Properties predicted by machine learning for real and hypothetical materials:

ML-r2SCAN+rVV10 with HSE06 band edges run on Re(0001)–ML PtSe2 interface (remark: this method failed a lab check) finished: electron injection barrier = 1.05 eV
ML-r2SCAN+rVV10 with HSE06 band edges run on monolayer ZrS3 on RuAl(110) (remark: this method failed a lab check) finished: electron injection barrier = 0.21 eV